Surrogate-model predictions

β-Ga2O3, In_Ga-Se_O pair; estimated HSE06 (remark: shallow levels aren't counted); transition level above valence band (+2/0) 1.43 eV
MgO (Fm-3m), C on O's site next to N on O's site; estimated HSE06 (remark: shallow levels aren't counted); E(+1/0) − E_VBM 3.14 eV
polar orthorhombic HfO2, nearest-neighbor pair of P at an O site and Lu in place of one Hf atom; ML-estimated HSE06 (remark: shallow levels aren't counted); ε(+6/+4) measured down from the conduction band edge 4.54 eV
3C-SiC, substitutional C on the Si sublattice next to K at a C site; surrogate HSE06; binding energy at E_F = mid-gap 2.72 eV
silicon, nearest-neighbour configuration of a single Si interstitial and interstitial Si; estimated HSE06; binding energy of the +1 complex 3.39 eV
α-Al2O3, Ca atom occupying an Al site next to a Mn_i interstitial; surrogate HSE06; binding energy associated with Ca_Al(0) + Mn_i(+4) → Ca_Al–Mn_i(+4) 1.16 eV
HfZrO4 (Pc), Ta substituting for Hf next to an interstitial Cu atom, an ordered alloy; ML-predicted HSE06 (remark: shallow levels aren't counted); transition level above valence band (-2/-3) 5.18 eV
rutile GeO2, Sn_Ge-V_Ge pair; estimated HSE06 (remark: shallow levels aren't counted); transition level above valence band (-2/-3) 1.82 eV
wurtzite ZnO, As on O's site next to Li on Zn's site; surrogate HSE06 (remark: shallow levels aren't counted); transition level above valence band (0/-1) 1.68 eV
ZrSiO4 (I41/amd), Cd_i [+2], zircon-type; ML-r2SCAN; migration barrier 0.19 eV
ZrO2 (P21/c), Fe hopping via vacancies, monoclinic, on Zr's site, paired with a vacancy of Zr, charge 0; ML-estimated r2SCAN; kinetic barrier to long-range diffusion 2.99 eV
rhombohedral LaAlO3, Zn substituting for La beside Si substituting for La; ML-HSE06 (remark: shallow levels aren't counted); transition level above valence band (+3/+2) 0.04 eV